Li2TiSe3 (C2/m), at 300 K by ML-r²SCAN+rVV10 => median mean free path of heat-carrying phonons 11 nm
Ga2SeO5 (C2/c), for T = 300 K by ML-r²SCAN+U => median mean free path of heat-carrying phonons 28 nm